Rough figures, taken from calculations and perturbed at random

{"compound": "monoclinic HfO2", "space_group": "P21/c", "system": "Hf vacancy beside a Nb atom occupying a Hf site", "method": "approximate HSE06", "remark": "the host may rearrange around Nb_Hf–v_Hf(+1); Nb_Hf–v_Hf can rearrange into a lower defect", "ε(+1/-3) above the valence band maximum [eV]": 1.68}